Rough figures, taken from calculations and perturbed at random.

Within the approximate r2SCAN+rVV10 approximation, the separation work for the tetragonal WSi2(001)/rhombohedral AgInO2(01-12) interface (remark: this method failed a lab check: work of separation) takes the value 1.8 J/m².
With exchange and correlation described by approximate HSE06, the metastable (+2/+1) thermodynamic transition level below the conduction band edge for the P-H pair (P(Si)–H(i)) in zincblende Si0.5Ge0.5 (ordered alloy structure) (remark: P_Si–H_i(+2) can rearrange into a lower defect) is 1.45 eV.
Turning to F on O's site next to Sr on La's site in hexagonal La2O3 (P-3m1), the approximate HSE06 donor ionization energy (+1/0) amounts to about 4.3 eV.
System: orthorhombic P(010) deposited on B1 HoN(100) (remark: 4f levels left out); functional: approximate r2SCAN+rVV10 with HSE06 band edges; conduction band lineup (P measured from HoN): -1.31 eV.
For the association energy (neutral pair from neutral constituents, positive = bound) of the Ga-F pair (Ga(Si)–F(i)) in zincblende Si0.5Ge0.5 (ordered alloy structure) (remark: Ga_Si–F_i(0) can rearrange into a lower defect; Ga_Si–F_i can rearrange into a lower defect; F_i can rearrange into a lower defect), approximate HSE06 yields about 0.90 eV.
Estimated barrier to migration along the (1 0 0) plane for interstitial N diffusion in ZrO2 (P21/c, #14, monoclinic, q=-3) (remark: The r2SCAN search in 96 sites also met a path whose top is at only about 1.2 eV) (approximate r2SCAN): 1.89 eV.
The entry for Mo-vacancy-assisted migration of Mo-site Mg in Mo (Im-3m, #229, bcc) records the approximate r2SCAN dopant–vacancy binding energy (positive for a bound pair) as about 0.2 eV.
